Task: estimate the ML-r2SCAN+rVV10 with HSE06 band edges result for fluorite-type NiSi2(110) on tetragonal Ba2HfS4(001) (remark: this method failed a lab check).
Answer: hole Schottky barrier 1.9 eV

Task: estimate the ML-r2SCAN+rVV10 with HSE06 band edges result for fcc Pt(110) on anti-Ruddlesden–Popper Ca4Bi2O(001), coincidence cell 2 (remark: this method failed a lab check).
Answer: hole Schottky barrier 0.2 eV

Q: What does ML-r2SCAN+rVV10 with HSE06 band edges give for hexagonal Ru7B3(11-20) on monoclinic ZnAs2(100) (remark: this method failed a lab check)?
A: The hole Schottky barrier is 0.4 eV.

Task: estimate the ML-r2SCAN+rVV10 with HSE06 band edges result for α2-Ti3Al(0001) on cubic HfO2(111) (remark: this method failed a lab check).
Answer: hole Schottky barrier 4.3 eV

Task: estimate the ML-r2SCAN+rVV10 with HSE06 band edges result for hexagonal Pt2Ge(11-21) on γ-Sr2GeSe4(100) (remark: this method failed a lab check).
Answer: hole Schottky barrier 1.7 eV

Task: estimate the ML-r2SCAN+rVV10 with HSE06 band edges result for P-6m2 WN(0001) on I4/mmm Ba3In2O6(001) (remark: this method failed a lab check).
Answer: hole Schottky barrier 2.4 eV

Q: What does ML-r2SCAN+rVV10 with HSE06 band edges give for Fm-3m ZrN(100) on P63mc KSnAs(10-10) (remark: this method failed a lab check)?
A: The hole Schottky barrier is 0.2 eV.

Task: estimate the ML-r2SCAN+rVV10 with HSE06 band edges result for fcc Cu(111) on orthorhombic CaCl2(100) (remark: this method failed a lab check).
Answer: hole Schottky barrier 4.0 eV

Q: What does ML-r2SCAN+rVV10 with HSE06 band edges give for fcc Ag(110) on hexagonal AlN(0001)A, coincidence cell 2 (remark: this method failed a lab check)?
A: The hole Schottky barrier is 2.7 eV.

Task: estimate the ML-r2SCAN+rVV10 with HSE06 band edges result for C15 MgCu2(110) on cubic GaAs(110) (remark: this method failed a lab check).
Answer: hole Schottky barrier 0.5 eV

Q: What does ML-r2SCAN+rVV10 with HSE06 band edges give for hexagonal La(0001) on cubic NaBr(100) (remark: this method failed a lab check)?
A: The hole Schottky barrier is 4.6 eV.

Q: What does ML-r2SCAN+rVV10 with HSE06 band edges give for tetragonal CrO2(100) on rhombohedral GaBO3(10-14) (remark: this method failed a lab check)?
A: The hole Schottky barrier is 2.5 eV.

Task: estimate the ML-r2SCAN+rVV10 with HSE06 band edges result for hexagonal Pr(0001) on rock-salt LiF(100) (remark: this method failed a lab check; 4f levels left out).
Answer: hole Schottky barrier 7.5 eV

Task: estimate the ML-r2SCAN+rVV10 with HSE06 band edges result for Pm-3m NbIr3(111) on P41212 SiO2(001) (remark: this method failed a lab check).
Answer: hole Schottky barrier 3.9 eV

Q: What does ML-r2SCAN+rVV10 with HSE06 band edges give for Pnma Ni2Si(100) on Pbam PbZrO3(100) (remark: this method failed a lab check)?
A: The hole Schottky barrier is 1.8 eV.

Q: What does ML-r2SCAN+rVV10 with HSE06 band edges give for cubic TbHg(111) on rhombohedral Sr3P2O8(01-12) (remark: this method failed a lab check; 4f levels left out)?
A: The hole Schottky barrier is 5.6 eV.

Task: estimate the ML-r2SCAN+rVV10 with HSE06 band edges result for CsCl-type NdZn(110) on cubic NaBr(100) (remark: this method failed a lab check; 4f levels left out).
Answer: hole Schottky barrier 4.4 eV

Task: estimate the ML-r2SCAN+rVV10 with HSE06 band edges result for fcc Au(111) on orthorhombic InS(100) (remark: this method failed a lab check).
Answer: hole Schottky barrier 1.8 eV

Task: estimate the ML-r2SCAN+rVV10 with HSE06 band edges result for ZrSi2-type HfGe2(010) on cubic CdF2(110) (remark: this method failed a lab check).
Answer: hole Schottky barrier 5.2 eV

Task: estimate the ML-r2SCAN+rVV10 with HSE06 band edges result for P21/c Pt5Se4(001) on P-3m1 Ba5Ta4O15(0001) (remark: this method failed a lab check).
Answer: hole Schottky barrier 1.9 eV

Task: estimate the ML-r2SCAN+rVV10 with HSE06 band edges result for C49 ZrSi2(021) on cubic NaCl(100) (remark: this method failed a lab check).
Answer: hole Schottky barrier 3.5 eV

Q: What does ML-r2SCAN+rVV10 with HSE06 band edges give for Fm-3m TaN(100) on Pm-3m BaZrO3(100) (remark: this method failed a lab check)?
A: The hole Schottky barrier is 4.3 eV.

Q: What does ML-r2SCAN+rVV10 with HSE06 band edges give for orthorhombic Pd3S(001) on tetragonal Na2HgO2(001) (remark: this method failed a lab check)?
A: The hole Schottky barrier is 1.7 eV.

Q: What does ML-r2SCAN+rVV10 with HSE06 band edges give for C2/m Ni3Sn4(100) on C2/m As2Te3(100) (remark: this method failed a lab check)?
A: The hole Schottky barrier is 0.4 eV.

Task: estimate the ML-r2SCAN+rVV10 with HSE06 band edges result for tetragonal TiAl3(001) on orthorhombic MgGeN2(010) (remark: this method failed a lab check).
Answer: hole Schottky barrier 2.9 eV

Q: What does ML-r2SCAN+rVV10 with HSE06 band edges give for tetragonal CuAu(001) on tetragonal Na3PaF8(001) (remark: this method failed a lab check)?
A: The hole Schottky barrier is 5.6 eV.

Q: What does ML-r2SCAN+rVV10 with HSE06 band edges give for Pa-3 PdSb2(100) on Pnma Ca2GeO4(101) (remark: this method failed a lab check)?
A: The hole Schottky barrier is 3.2 eV.

Task: estimate the ML-r2SCAN+rVV10 with HSE06 band edges result for hexagonal CuS(0001) on cubic CdSe(110) (remark: this method failed a lab check).
Answer: hole Schottky barrier 1.5 eV

Q: What does ML-r2SCAN+rVV10 with HSE06 band edges give for cubic HfW2(110) on cubic BaSnO3(110), coincidence cell 2 (remark: this method failed a lab check)?
A: The hole Schottky barrier is 3.2 eV.

Q: What does ML-r2SCAN+rVV10 with HSE06 band edges give for tetragonal WSi2(101) on orthorhombic MgSiN2(010) (remark: this method failed a lab check)?
A: The hole Schottky barrier is 3.0 eV.

Q: What does ML-r2SCAN+rVV10 with HSE06 band edges give for cubic RuAl(100) on rhombohedral Sb2Te2Se(0001) (remark: this method failed a lab check)?
A: The hole Schottky barrier is 0.3 eV.

Q: What does ML-r2SCAN+rVV10 with HSE06 band edges give for cubic TiW(110) [bcc (110)] on hexagonal Al5C3N(0001) (remark: this method failed a lab check)?
A: The hole Schottky barrier is 1.8 eV.